Machine-learning estimates, not calculations

Zr<sub>3</sub>AlN(010) with a SrSn(010) overlayer
functional: ML-r²SCAN+rVV10
W<sub>sep</sub>: 1.71 J m⁻²

Y<sub>2</sub>C<sub>3</sub>(100) with a NbPd<sub>3</sub>(001) overlayer
functional: ML-r²SCAN+rVV10
W<sub>sep</sub>: 2.88 J m⁻²

Cu<sub>2</sub>GeTe<sub>3</sub>(010) with a Fe(110) overlayer
functional: ML-r²SCAN+rVV10
W<sub>sep</sub>: 1.84 J m⁻²

Ho(0001) with an YCo<sub>5</sub>(0001) overlayer
functional: ML-r²SCAN+rVV10
W<sub>sep</sub>: 4.03 J m⁻²

Rb<sub>3</sub>AuO(100) with a rhombohedral LaAlO<sub>3</sub>(10-14) overlayer
functional: ML-r²SCAN+rVV10
W<sub>sep</sub>: 0.88 J m⁻²

rhombohedral LaAlO<sub>3</sub>(10-11) with a Si<sub>2</sub>N<sub>2</sub>O(100) overlayer
functional: ML-r²SCAN+rVV10
W<sub>sep</sub>: 3.68 J m⁻²

PbSb<sub>2</sub>O<sub>6</sub>(10-12) with a Pd<sub>4</sub>Se(001) overlayer
functional: ML-r²SCAN+rVV10
remark: this method failed a lab check: work of separation
W<sub>sep</sub>: 1.68 J m⁻²

NbGa<sub>3</sub>(112) with a ScGe(001) overlayer
functional: ML-r²SCAN+rVV10
W<sub>sep</sub>: 2.22 J m⁻²

PtSe<sub>2</sub>(0001) with a monoclinic MoO<sub>2</sub>(10-1) overlayer
functional: ML-r²SCAN+rVV10
W<sub>sep</sub>: 0.27 J m⁻²

P63/mmc Pt2Si3(0001) on F-43m AlAs(111)A
functional: ML-r²SCAN+rVV10
remark: this method failed a lab check: work of separation
W<sub>sep</sub>: 1.72 J m⁻²

P-6m2 WC(11-20) on P63/mmc Mg(10-11)
functional: ML-r²SCAN+rVV10
W<sub>sep</sub>: 2.66 J m⁻²

Ce(111) bonded to MgTiO<sub>3</sub>(10−14)
functional: ML-r²SCAN+rVV10
remark: this method failed a lab check: a work of adhesion's change between two substrates
W<sub>sep</sub>: 1.74 J m⁻²